Provenance: each value below was estimated by a machine-learned model emulating the named method, and none was calculated or measured. Some random noise has been added.

Q: What is the surrogate r2SCAN dopant segregation energy (best interface site relative to the semiconductor interior, negative if the interface is preferred) for an interstitial Ru atom at the interface of V3Ge on SiGe(110) (remark: an idealized interface)? A: -2.12 eV.
The surrogate r2SCAN result for the energy of segregation (dopant at the optimal interface site minus dopant in the semiconductor) of the NbCo2Ga (relaxed from COD 1524143)/Si(001) heterointerface hosting P occupying one Si site (remark: an idealized interface) is about -0.74 eV.
The value we adopt for the surrogate r2SCAN segregation energy per atom (most stable interface position minus a position inside the semiconductor) of one F atom in an interstitial position at the Sr5Ge3 (relaxed from COD 8101451)/SiGe(001) interface (remark: an idealized interface) is about -3.6 eV.
The surrogate r2SCAN value of the segregation energy (energy change on moving the dopant from inside the semiconductor to its most stable interface site) for an extra Cu atom between lattice sites at the interface of SiGe(001) with an overlayer of LaGe (remark: an idealized interface) is -1.71 eV.
Our surrogate r2SCAN estimate of the segregation energy (best interface site versus semiconductor bulk, negative values favour pile-up) for the Au interstitial at the plane of contact between Ni3Si (Cu3Au type) and Ge(001) (remark: an idealized interface) is about -2.7 eV.
At the surrogate r2SCAN level, the bulk-to-interface segregation energy for Hf at an interstitial site located at the Ge(001)/amorphous La0.6Al0.4O1.5 boundary (remark: an idealized interface; a learned potential made the glass) is about -6.1 eV.
For an interstitial N atom sitting between the Ir2Si (Co2Si type) film and the Si(110) surface (remark: an idealized interface), the interfacial segregation energy expected from surrogate r2SCAN is about -0.69 eV.
With the surrogate r2SCAN functional, the segregation energy per atom (most stable interface position minus a position inside the semiconductor) for substitutional Sn on the Si site at the boundary between Si(001) and a film of VGe2 (remark: an idealized interface) works out to about -0.3 eV.
The surrogate r2SCAN segregation energy per atom (most stable interface position minus a position inside the semiconductor) for a single Pt interstitial sitting between the Sr5Ge3 film and the Si(110) surface (remark: an idealized interface) is -2.5 eV.
We report the surrogate r2SCAN best-site segregation energy for an extra Na atom between lattice sites at the interface between PdTe and Si(111) (remark: an idealized interface) as about -2.88 eV.
The short answer is that the surrogate r2SCAN segregation energy per atom (most stable interface position minus a position inside the semiconductor) for N substituting for Si in the interfacial region of alpha-FeSi2/Si(001) (remark: an idealized interface) is -1.1 eV.
For the interfacial segregation energy (energy at the preferred interface site, taking the semiconductor interior as zero) of the Ta_i defect placed at the Pb-on-Si(111) interface (remark: an idealized interface), surrogate r2SCAN yields about -1.3 eV.
What does surrogate r2SCAN give for the segregation energy (final minus initial energy as the dopant leaves the semiconductor interior for the best interface site) of the S-on-Ge substitution sitting between the Ni2P film and the Ge(111) surface (remark: an idealized interface)? about -1.87 eV.
When an extra Cr atom between lattice sites in the interfacial region of Ir/Si(001) (remark: an idealized interface) is treated with surrogate r2SCAN, the interfacial segregation energy (energy at the preferred interface site, taking the semiconductor interior as zero) is -2.63 eV.
What does surrogate r2SCAN give for the bulk-to-interface transfer energy (dopant energy at the best interface site minus that in the semiconductor) of an interface between ScCu (relaxed from COD 1523972) and Si(001) containing Ge substituting for Si (remark: an idealized interface)? 0.25 eV.
With the surrogate r2SCAN functional, the dopant segregation energy (positive if the dopant prefers the semiconductor interior to every interface site) for a substitutional Al atom at the Si(111) face beneath a layer of Ni3Sb (remark: an idealized interface) works out to about -1.2 eV.
